ML-r2SCAN gives CdGeSe2 (space group Amm2, No. 38) a Poisson ratio (ν) of 0.292.

ML-r2SCAN+rVV10 gives Bi3Sc2Te2 (space group Pnma) a Poisson ratio (ν) of 0.269.

ML-r2SCAN+U predicts that FeAs2W2O10 (space group P-1, No. 2) has a Poisson ratio (ν) of 0.250.

ML-r2SCAN+rVV10 predicts that B18H20N2O4S2 (space group P-1, No. 2) has a Poisson ratio (ν) of 0.295.

ML-r2SCAN+rVV10 predicts that Y4GaAsSe2 (space group Pm, No. 6) has a Poisson ratio (ν) of 0.234.

ML-r2SCAN gives intermetallic Cu2Au3Zn3 (space group P-62m, No. 189) a Poisson ratio (ν) of 0.364.

ML-r2SCAN+rVV10 predicts that TlCoSiTe3 (space group P-31m, No. 162) has a Poisson ratio (ν) of 0.270.

ML-r2SCAN gives BaNi4P3 (barium nickel phosphide) (space group P4/mmm, No. 123) a Poisson ratio (ν) of 0.322.

ML-r2SCAN predicts that intermetallic Y3Sc2Al4Pt27 (space group P4/mmm, No. 123) has a Poisson ratio (ν) of 0.328.

ML-r2SCAN predicts that PrMgNi4H4 (praseodymium magnesium nickel hydride) (space group Pmn2_1, No. 31) has a Poisson ratio (ν) of 0.309.

ML-r2SCAN predicts that intermetallic Zr3CuAu2Al3 (space group P-62m, No. 189) has a Poisson ratio (ν) of 0.289.

ML-r2SCAN gives Ba3Mg2Ge2N6 (space group C2/c, No. 15) a Poisson ratio (ν) of 0.296.

ML-r2SCAN gives Ca3Ir2Si4 (calcium iridium silicide) (space group C2/m, No. 12) a Poisson ratio (ν) of 0.259.

ML-r2SCAN predicts that Mn10P4Pd22Rh2W (space group C2/m, No. 12) has a Poisson ratio (ν) of 0.345.

ML-r2SCAN gives Ba3Cu2Si4 (barium copper silicide) (space group C2/m, No. 12) a Poisson ratio (ν) of 0.243.

ML-r2SCAN predicts that Zr6Co2ReGe (space group P1) has a Poisson ratio (ν) of 0.340.

ML-r2SCAN predicts that CsNb16C8P4Se8 (space group P-6m2, No. 187) has a Poisson ratio (ν) of 0.255.

ML-r2SCAN predicts that intermetallic Ag2Ga2Au (space group C2/m, No. 12) has a Poisson ratio (ν) of 0.399.

ML-r2SCAN gives intermetallic Ag6AuGa (space group R3m, No. 160) a Poisson ratio (ν) of 0.390.

ML-r2SCAN predicts that Sn6AsTe3S2 (space group C2/m, No. 12) has a Poisson ratio (ν) of 0.294.

ML-r2SCAN predicts that LaAs2 (lanthanum arsenide) (space group Pnnm, No. 58) has a Poisson ratio (ν) of 0.262.

ML-r2SCAN+U gives Sr23Ni24VO72 (space group P1) a Poisson ratio (ν) of 0.305.

ML-r2SCAN+U predicts that Mn2VOsO5 (manganese vanadium osmium oxide) (space group C2/c, No. 15) has a Poisson ratio (ν) of 0.351.

ML-r2SCAN gives TaMnAlC (space group P-3m1) a Poisson ratio (ν) of 0.228.

ML-r2SCAN predicts that HfTaSnC (hafnium tantalum tin carbide) (space group P-3m1, No. 164) has a Poisson ratio (ν) of 0.261.

ML-r2SCAN+U predicts that CeGa4H2ClO8 (space group P-1, No. 2) has a Poisson ratio (ν) of 0.310.

ML-r2SCAN predicts that intermetallic CaLaCo2Al (space group Imm2, No. 44) has a Poisson ratio (ν) of 0.319.

ML-r2SCAN+U gives SrCo(TeO3)2 (space group P63/mcm) a Poisson ratio (ν) of 0.332.

ML-r2SCAN predicts that Zr4Ti3Zn2CoBi2 (space group C2, No. 5) has a Poisson ratio (ν) of 0.293.

ML-r2SCAN predicts that La2N2P3 (space group C2/m) has a Poisson ratio (ν) of 0.283.

ML-r2SCAN gives ZrAs2O7 (space group Pnnm, No. 58) a Poisson ratio (ν) of 0.311.

ML-r2SCAN gives Zr4Co2In4Ti (space group P2/m) a Poisson ratio (ν) of 0.258.